Estimated by a model fitted to DFT

Q: What does estimated HSE06 give for the Fe_i-Mn_i pair in diamond cubic Si (Fd-3m)?
A: The equilibrium binding energy at the conduction band's bottom is 0.57 eV.

Task: estimate the ML-estimated HSE06 result for Ti at a site normally held by Hf as a nearest neighbour of the K interstitial in monoclinic HfO2.
Answer: reaction energy gain for Ti_Hf(-2) + K_i(+1) → Ti_Hf–K_i(-1) 1.14 eV

Q: What does estimated HSE06 give for C on the Si site paired with Te on the O site in α-quartz SiO2?
A: The energy lowering upon pairing, C_Si(-2) + Te_O(0) → C_Si–Te_O(-2) is 2.9 eV.

Q: What does ML-estimated HSE06 give for Sb substituting for Ga beside a Be atom occupying a Ga site in β-Ga2O3?
A: The binding energy (positive if they attract) (Be_Ga(0) + Sb_Ga(+2) → Be_Ga–Sb_Ga(+2)) is 0.25 eV.

Q: What does ML-estimated HSE06 give for a nearest-neighbor pair of a F atom at an interstitial site and substitutional I on the O sublattice in sinoite (Si2N2O)?
A: The association energy for I_O(+1) + F_i(-1) → I_O–F_i(0) is 1.84 eV.

Task: estimate the surrogate HSE06 result for a complex of Zn in place of one Mo atom and a S vacancy in bulk 2H-MoS2.
Answer: binding energy (positive if they attract) (Zn_Mo(-1) + v_S(0) → Zn_Mo–v_S(-1)) 1.22 eV

Task: estimate the surrogate HSE06 result for a silver atom occupying a zinc site next to sodium on the zinc site in zinc-blende ZnS.
Answer: fixed-charge binding energy for Ag_Zn(+1) + Na_Zn(-1) → Ag_Zn–Na_Zn(0) 0.52 eV

Task: estimate the ML-HSE06 result for Be on In's site next to Zr on In's site in c-In2O3.
Answer: energy released by the reaction Be_In(-1) + Zr_In(+1) → Be_In–Zr_In(0) 0.52 eV